Rough figures, taken from calculations and perturbed at random

beta-Ga2O3 (C2/m), 1NN complex of a single Fe atom replacing Ga with the Zn-on-Ga substitution | approximate HSE06 | neutral complex dissociation energy: 0.42 eV
rutile SnO2, In on Sn's site next to interstitial H | approximate HSE06 | reaction energy gain for In_Sn(-1) + H_i(+1) → In_Sn–H_i(0): 0.84 eV
orthorhombic Si2N2O, O_N substitution next to a vacancy on the silicon site | approximate HSE06 (remark: O_N–v_Si can rearrange into a lower defect; v_Si(-3) may not be converged; v_Si can rearrange into a lower defect) | binding energy for O_N(+1) + v_Si(-3) → O_N–v_Si(-2): 4.53 eV
C (Fd-3m), C vacancy beside substitutional As on the C sublattice | approximate HSE06 | binding energy (positive if they attract) (As_C(+1) + v_C(-2) → As_C–v_C(-1)): 10.47 eV
rhombohedral YOF, interstitial Br [+1] | approximate HSE06 | hopping barrier for long-range diffusion (in all three dimensions): 1.32 eV
alpha-quartz GeO2, nearest-neighbor pair of an Y atom occupying a Ge site and an Al atom occupying a Ge site | approximate HSE06 (remark: Al_Ge–Y_Ge can rearrange into a lower defect; Y_Ge can rearrange into a lower defect) | binding energy evaluated at mid-gap: -0.42 eV
bixbyite In2O3, complex of Ti in place of one In atom and an extra, interstitial H atom | approximate HSE06 | binding energy (Fermi level at mid-gap): 0.02 eV
TaN (P-6m2), vacancy-mediated vanadium diffusion on the tantalum sublattice, WC-type | approximate r²SCAN | migration barrier within the (0 0 1) plane: 3.28 eV